Machine-learning estimates, not calculations

A nearest-neighbor pair of Pt in place of one Si atom and a Pd atom occupying a Si site in c-Si was studied in ML-estimated HSE06, where its binding energy (positive if they attract) (Fermi level at the valence band's top) equals 0.7 eV.
The Cl_N-N_i complex in wurtzite GaN (space group P63mc) was studied in ML-HSE06, where its reaction energy gain for Cl_N(+2) + N_i(+1) → Cl_N–N_i(+3) equals -2.45 eV.
Nb on Al's site next to interstitial N in alpha-Al2O3 (space group R-3c) was studied in estimated HSE06, where its binding energy with the Fermi level at mid-gap equals 2.13 eV.
Within ML-estimated HSE06, a complex of a C atom occupying a P site and Se on the P site in zinc-blende GaP is found to have an association energy for C_P(-1) + Se_P(+1) → C_P–Se_P(0) of 0.39 eV.
Within ML-predicted HSE06, N at an O site next to Zn on the Ga site in InGaZnO4 (space group P2/m) (an ordered alloy) is found to have an association energy for N_O(+4) + Zn_Ga(0) → N_O–Zn_Ga(+4) of 2.43 eV.
Within ML-HSE06, a substitutional Al impurity at the Ti site neighboring vanadium at an interstitial site in anatase (TiO2) is found to have a pair binding energy (Fermi energy at mid-gap, positive if bound) of 0.72 eV.
The first-neighbour pair formed by interstitial N and a single Sn atom replacing Si in α-quartz SiO2 (space group P3221) was studied in ML-predicted HSE06, where its binding energy evaluated at the valence band's top equals 0.42 eV.
Within ML-HSE06, Ca occupying one In site immediately neighbouring the Mo-on-In substitution in bixbyite In2O3 is found to have a binding energy, neutral complex from neutral partners of 2.67 eV.
The C_O-N_O pair in β-Ga2O3 (space group C2/m) was studied in surrogate HSE06, where its fixed-charge binding energy (q = +5) equals 0.79 eV.
B substituting for N next to Zr at a site normally held by B in bulk hexagonal BN was studied in ML-predicted HSE06, where its binding energy (positive if they attract) (B_N(-1) + Zr_B(+1) → B_N–Zr_B(0)) equals 2.19 eV.
Within surrogate HSE06 hybrid DFT, a complex of Al on the Si site and the vanadium interstitial in 4H-SiC is found to have a binding energy (positive if they attract) (Al_Si(-1) + vanadium_i(+2) → Al_Si–vanadium_i(+1)) of 1.37 eV.
Fe on Zr's site next to In on Zr's site in monoclinic ZrO2 was studied in estimated HSE06, where its binding energy of the pair in charge state -2 equals -0.12 eV.
The 1NN complex of substitutional In on the As site with one Mn atom in place of a host Ga atom in CuAu-I ordered InGaAs2 (an ordered alloy) was studied in ML-estimated HSE06, where its binding energy of the pair in charge state -1 equals 0.72 eV.
The nearest-neighbour configuration of the V_Ge defect and S occupying one O site in α-quartz GeO2 (space group P3121) was studied in ML-estimated HSE06, where its equilibrium binding energy at mid-gap equals 4.87 eV.
Within ML-estimated HSE06, a complex of substitutional Ta on the La site and the La monovacancy at nearest-neighbour separation in hexagonal La2O3 is found to have a binding energy (positive if they attract) (Ta_La(+2) + v_La(-1) → Ta_La–v_La(+1)) of 0.95 eV.
Within ML-HSE06, an interstitial Fe atom in the first coordination shell of Si at a site normally held by Hf in HfO2 (space group Pca21) is found to have a binding energy evaluated at mid-gap of 1.11 eV.